Estimates for ideal, clean interfaces

When I-42d AgInSe2(101) on F-43m HfPdSn(110) is calculated with surrogate r2SCAN+rVV10, the W_sep is 1.7 J m⁻².

When P-3m1 MgBe2N2(0001) on Fm-3m KCl(110) is calculated with surrogate r2SCAN+rVV10, the W_sep is 0.3 J m⁻².

We ran surrogate r2SCAN+rVV10 on Immm Ti3B4(001) on F-43m ScPdSb(110) (remark: this method failed a lab check: work of separation) and found that its W_sep is 2.4 J m⁻².

We ran surrogate r2SCAN+rVV10 on I-42m Cu2CdSiTe4(103) on Fm-3m LiI(110) and found that its W_sep is 0.3 J m⁻².

We ran surrogate r2SCAN+rVV10 on Rh2P(100) [Fm-3m]/LiC(011) [Immm] (remark: this method failed a lab check: work of separation) and found that its W_sep is 2.4 J m⁻².

We ran surrogate r2SCAN+rVV10 on V2AlC(0001) [P63/mmc]/Bi2Al4O9(010) [Pbam] (remark: this method failed a lab check: work of separation) and found that its W_sep is 2.7 J m⁻².

When C2/c ZrMo2O8(001) on F-43m BeTe(110) is calculated with surrogate r2SCAN+rVV10, the W_sep is 0.7 J m⁻².

We ran surrogate r2SCAN+rVV10 on Fd-3m HfW2(110) on P42/mnm ZnF2(110) (remark: this method failed a lab check: work of separation) and found that its W_sep is 1.9 J m⁻².

When Au(100) [Fm-3m]/Nb3Au(100) [Pm-3n] is calculated with surrogate r2SCAN+rVV10, the W_sep is 3.7 J m⁻².